Machine-learning estimates, not calculations

We ran ML-HSE06 on the Zn_O substitutional defect and B on the Zn sublattice side by side in wurtzite ZnO (remark: shallow levels aren't counted) and found that its transition level below conduction band (+2/+1) is 1.22 eV.
We ran surrogate hybrid DFT (HSE06) on a complex of a substitutional Be impurity at the Hf site and vanadium in an interstitial position in monoclinic HfO2 (remark: shallow levels aren't counted) and found that its transition level below conduction band (-2/-3) is 0.22 eV.
When the S_O substitutional defect adjacent to the Sb_Ti substitutional defect in rutile TiO2 in P42/mnm is calculated with surrogate HSE06 (remark: shallow levels aren't counted), the +7/+5 level below the conduction band minimum is 2.28 eV.
We ran ML-estimated HSE06 on the Re_Ge-S_Ge complex in diamond-cubic Ge in Fd-3m (remark: shallow levels aren't counted) and found that its CBM-referenced depth of ε(+3/+1) is 0.67 eV.
When interstitial beryllium next to a Co_i interstitial in rutile GeO2 is calculated with ML-predicted HSE06 (remark: shallow levels aren't counted), the transition level below conduction band (+3/+1) is 0.37 eV.
We ran surrogate HSE06 on one B atom in place of a host Be atom immediately neighbouring a single Cu interstitial in wurtzite BeO (remark: shallow levels aren't counted) and found that its ε(+2/0) measured down from the conduction band edge is 3.81 eV.
When a complex of one S atom in place of a host O atom and substitutional Ta on the Ga site at nearest-neighbour separation in β-Ga2O3 in C2/m is calculated with surrogate HSE06 (remark: shallow levels aren't counted), the charge transition level (+2/+1) below the conduction band minimum is 0.99 eV.
We ran ML-HSE06 on Cl on O's site next to Zn on Al's site in θ-Al2O3 (remark: shallow levels aren't counted) and found that its +2/+1 level below the conduction band minimum is 6.43 eV.
When a nearest-neighbor pair of interstitial Cu and F on the C site in 4H-SiC is calculated with surrogate HSE06 (remark: shallow levels aren't counted), the +1/0 transition level relative to the CBM (downward) is 1.06 eV.
When the Cu_i-Li_i complex in α-quartz SiO2 is calculated with ML-estimated HSE06 (remark: shallow levels aren't counted), the depth of the +3/+2 level below the CBM is 6.89 eV.
We ran ML-estimated HSE06 on one H atom in an interstitial position paired with K at an interstitial site at nearest-neighbour distance in cubic BAs in F-43m (remark: shallow levels aren't counted) and found that its +2/+1 thermodynamic level below the CBM is 1.66 eV.